# Machine-learning estimates for materials that may not exist (not simulated directly)

melt-quenched amorphous PTeS (atomic ratio P:Te:S = 10:75:15); ML-r2SCAN+rVV10 (remark: a learned potential made the glass); density: 5.11 g/cm^3
melt-quenched amorphous GaSiSbTe (atomic ratio Ga:Si:Sb:Te = 25:23:7:45); ML-r2SCAN+rVV10 (remark: a learned potential made the glass); density: 4.89 g/cm^3
a-Ni3Si; ML-r²SCAN (remark: a learned potential made the glass); density: 7.85 g/cm^3
a-FeTaSiB (atomic ratio Fe:Ta:Si:B = 80:8:7:5); ML-r²SCAN (remark: a learned potential made the glass); density: 8.48 g/cm^3
melt-quenched amorphous Si–Ta–O–N (20.4 at.% Si, 13.1 at.% Ta, 52.5 at.% O and 14 at.% N); ML-r2SCAN+rVV10 (remark: a learned potential made the glass); density: 4.85 g/cm^3
amorphous Al69Zn16Ni9Sn6 oxide; ML-r2SCAN+rVV10 (remark: a learned potential made the glass); density: 3.92 g/cm^3
melt-quenched amorphous Sr–B–Ti–O (24.8 at.% Sr, 15.9 at.% B, 3.5 at.% Ti and 55.8 at.% O); ML-r2SCAN+rVV10 (remark: a learned potential made the glass); density: 3.88 g/cm^3
melt-quenched amorphous W–Ga–Sn–O (15.9 at.% W, 8.2 at.% Ga, 5.3 at.% Sn and 70.6 at.% O); ML-r2SCAN+rVV10 (remark: a learned potential made the glass); density: 5.54 g/cm^3
melt-quenched amorphous Hf–Al–La–O (15.2 at.% Hf, 11.8 at.% Al, 10 at.% La and 63 at.% O); ML-r2SCAN+rVV10 (remark: a learned potential made the glass); density: 6.81 g/cm^3
melt-quenched amorphous Al–Zr–Ge–O–N (17.2 at.% Al, 13.7 at.% Zr, 8.2 at.% Ge, 43.9 at.% O and 17.1 at.% N); ML-r2SCAN+rVV10 (remark: a learned potential made the glass); density: 4.45 g/cm^3
amorphous W28In16Te56; ML-r2SCAN+rVV10 (remark: a learned potential made the glass); density: 7.64 g/cm^3
melt-quenched amorphous NiTiN (atomic ratio Ni:Ti:N = 66:26:8); ML-r²SCAN (remark: a learned potential made the glass); density: 7.52 g/cm^3
amorphous Hf97Sr3 oxide; ML-r2SCAN+rVV10 (remark: a learned potential made the glass); density: 9.35 g/cm^3
amorphous Fe83Bi17 oxide; ML-r2SCAN+rVV10 (remark: a learned potential made the glass); density: 6.15 g/cm^3
melt-quenched amorphous Al–Y–Hf–O (15.6 at.% Al, 12.1 at.% Y, 10.2 at.% Hf and 62 at.% O); ML-r2SCAN+rVV10 (remark: a learned potential made the glass); density: 5.82 g/cm^3
amorphous Ca73Hf27 oxide; ML-r2SCAN+rVV10 (remark: a learned potential made the glass); density: 4.77 g/cm^3
melt-quenched amorphous Sc–Sn–Zr–O (12.8 at.% Sc, 11.7 at.% Sn, 11 at.% Zr and 64.5 at.% O); ML-r2SCAN+rVV10 (remark: a learned potential made the glass); density: 5.33 g/cm^3
amorphous Ge47Y35Al18 oxide; ML-r2SCAN+rVV10 (remark: a learned potential made the glass); density: 4.57 g/cm^3
melt-quenched amorphous Sn–Zn–Zr–O (22.4 at.% Sn, 11.9 at.% Zn, 3 at.% Zr and 62.7 at.% O); ML-r2SCAN+rVV10 (remark: a learned potential made the glass); density: 6.27 g/cm^3
melt-quenched amorphous GeAsTe (atomic ratio Ge:As:Te = 24:10:66); ML-r2SCAN+rVV10 (remark: a learned potential made the glass); density: 5.36 g/cm^3
melt-quenched amorphous Hf–Nb–Ti–O (16.2 at.% Hf, 9.2 at.% Nb, 6.4 at.% Ti and 68.2 at.% O); ML-r2SCAN+rVV10 (remark: a learned potential made the glass); density: 6.85 g/cm^3
melt-quenched amorphous Hf–Al–Zr–O (19.4 at.% Hf, 11.6 at.% Al, 4.2 at.% Zr and 64.7 at.% O); ML-r2SCAN+rVV10 (remark: a learned potential made the glass); density: 7.35 g/cm^3
amorphous W65B16Co12Zr7; ML-r²SCAN (remark: a learned potential made the glass); density: 15.62 g/cm^3
melt-quenched amorphous Sr–P–O (23.6 at.% Sr, 15.1 at.% P and 61.3 at.% O); ML-r2SCAN+rVV10 (remark: a learned potential made the glass); density: 4.00 g/cm^3